Surrogate-model predictions

Task: estimate the ML-estimated r2SCAN+rVV10 result for C2/c Cu6Sn5(100) on Pnma TiSi(001).
Answer: work per unit area to separate the interface into two free surfaces 2.1 J/m²

Task: estimate the ML-estimated r2SCAN+rVV10 result for the V6Si5(010)/Mg(10-11) interface.
Answer: work per unit area to separate the interface into two free surfaces 2.3 J/m²